Surrogate-model predictions for real and hypothetical materials

[ML-DFT-HSE06] Mg3Ta2O8 (#15): estimated minimum direct band gap = 6.35 eV
[ML-r²SCAN+U] FeAsSn(NbO4)3 (R3c): estimated minimum direct band gap = 2.03 eV